Estimates from a network trained on simulations for materials that may not exist:

[ML-r²SCAN+rVV10 on a learned potential's paths] elemental selenium (R-3m), diffusion of interstitial selenium, path: the easiest: activation energy for migration = 0.3 eV
[ML-HSE06 on a learned potential's paths] ZnIn2TiO6 (R3), O migration by the vacancy mechanism, charge: -2, path: the easiest: activation energy for migration = 0.9 eV